Surrogate-model predictions

Crystal; Method; W_sep [J/m²]
Fm-3m argon(111) with a F-43m copper(I) chloride (111)A overlayer; ML-r2SCAN+rVV10; 0.11
P63/mmc AuSn(10-11) on P21/m TaSe3(10-1); ML-r2SCAN+rVV10; 0.51